P42/mnm GeO2(100) contacted by C2/m NbTe2(20-1), lattice match 3 by ML-r2SCAN+rVV10 with HSE06 band edges (remark: this method failed a lab check) => electron barrier 0.00 eV
P-3m1 CaMg2As2(10-11) contacted by P63/mmc Co(10-10) by ML-r2SCAN+rVV10 with HSE06 band edges (remark: this method failed a lab check) => electron barrier 0.71 eV
R-3m NaInSe2(10-14) contacted by Fm-3m Ir(111) by ML-r2SCAN+rVV10 with HSE06 band edges (remark: this method failed a lab check) => electron barrier 0.04 eV
R-3 La4Ti3O12(01-12) contacted by Fm-3m Au(111) by ML-r2SCAN+rVV10 with HSE06 band edges (remark: this method failed a lab check) => electron barrier 2.45 eV